Rough figures, taken from calculations and perturbed at random.

For a Σ11(113) grain boundary in Ir with B in hole 1 and H in hole 2, we find the approximate DFT (r2SCAN) segregation energy normalised per defect to be about -0.6 eV.
Entry for the Σ11(113) Rh GB in a 2-fold simulation cell with solute N inserted into interstitial void 1: approximate r2SCAN (Ansatz, on a learned potential's structure, coarse mesh) segregation energy normalised per defect = about -0.47 eV.
For a Σ5(210) GB in Cu with S substituted at the compressed site, the segregation energy normalised per defect expected from approximate LDA (Quantum ESPRESSO, on a learned potential's structure) is about -0.94 eV.
At the approximate DFT (r2SCAN) level, the segregation energy normalised per defect for the Rh Σ19(331) GB (2× supercell) with co-segregated Si (interstitial site 2 and the small-volume substitutional site) and B (interstitial site 3 and the large-volume substitutional site) is about -0.39 eV.
With approximate r2SCAN (Ansatz, on a learned potential's structure, grain ang: 15, mesh ang: 32, relaxed ang: 10), the segregation energy normalised per defect for the O-doped Mo Σ3(111) GB (substitution at the open site, 2-fold cell) is about -0.5 eV.
